To the reader: each result here is what a machine-learned model estimates the named functional would give, not a calculation or measurement. Some random noise has been added.

System: the La(111)/VB(101) (CrB type) interface with a sheet density of 2.0e14 N atoms per cm² (remark: not checked against measurements); functional: ML-predicted r2SCAN; work of separation (relaxed, with the impurity staying on whichever surface gives the lower energy): 2.53 J/m2.
Evaluating the work of adhesion (energy per area to part the interface into relaxed surfaces, leaving the impurity where the energy is lower) for the W(110)/Co-terminated CoSi(111) (FeSi type) junction incorporating F at 0.86 monolayer coverage (remark: not checked against measurements) with ML-predicted r2SCAN gives 0.1 J/m2.
In ML-predicted r2SCAN+rVV10, the work of separation after relaxation associated with an interface holding S at a coverage of 0.41 ML between Cu(111) and Si-terminated La$_2$SiO$_5$(010) (X1 oxyorthosilicate type) (remark: this method failed a lab check: a work of adhesion's change between two substrates) is 0.5 J/m2.
Entry for the Sn(100)-on-TaN(10$\bar{1}$1) (ε-TaN structure) interface carrying 5.4 Al atoms per square nanometre (remark: this method has passed no lab check, and failed one on pairs that react): ML-predicted r2SCAN+rVV10 relaxed film-substrate work of separation = 1.8 J/m2.
Here the relaxed work of adhesion for Ta(110) on TiN(110) (rock salt type) with a sheet density of 3.4e14 B atoms per cm² between them (remark: this method has passed no lab check, and failed one on pairs that react) is given by ML-predicted r2SCAN+rVV10 as 4.1 J/m2.
For a film of Au(111) on Mo-terminated MoB$_2$(0001) (rhombohedral MoB$_2$ type) with 10.9 atoms of B per square nanometre at the interface (remark: this method has passed no lab check, and failed one on pairs that react), the work of adhesion (energy per area to part the interface into relaxed surfaces, leaving the impurity where the energy is lower) at the ML-predicted r2SCAN+rVV10 level of theory is 2.87 J/m2.
For reference, the ML-predicted r2SCAN+rVV10 work of separation after relaxation for Tl(0001) on Pd$_2$Si(0001) (Fe2P type) with N at a coverage of 1.00 ML where the two meet (remark: this method has passed no lab check, and failed one on pairs that react) is 1.0 J/m2.
Based on ML-predicted r2SCAN+rVV10, the work of adhesion (energy per area to part the interface into relaxed surfaces, leaving the impurity where the energy is lower) for the In(101)/B-terminated VB$_2$(0001) (aluminium diboride type) junction incorporating 1 ML of O (remark: this method has passed no lab check, and failed one on pairs that react) is estimated at about 1.10 J/m2.
The relaxed separation energy per unit area that ML-predicted r2SCAN+rVV10 assigns to the Au(001)/IrO$_2$(101) (rutile type) stack with O at an areal density of 7.1 nm^-2 between the layers (remark: this method has passed no lab check, and failed one on pairs that react) is 1.5 J/m2.
As for the Cr(110)/Ta$_2$C(01$\bar{1}$1) (anti-CdI2 type) junction incorporating 3.4 B atoms per square nanometre (remark: this method has passed no lab check, and failed one on pairs that react), the relaxed separation energy per unit area with ML-predicted r2SCAN+rVV10 comes out at about 3.94 J/m2.
We report the ML-predicted r2SCAN+rVV10 separation energy per unit area (after relaxation, impurity kept on the side that minimizes the energy) for the Pd(001)-on-Y$_2$O$_3$(110) (bixbyite type) interface carrying P at a coverage of 0.20 ML (remark: this method failed a lab check: a work of adhesion's change between two substrates) as 1.70 J/m2.
For the work of separation after relaxation for an overlayer of Mo(110) on NbB(111) (CrB type) with 1.3e15 atoms/cm² of F at the buried interface (remark: this method has passed no lab check, and failed one on pairs that react), the ML-predicted r2SCAN+rVV10 value is 1.2 J/m2.
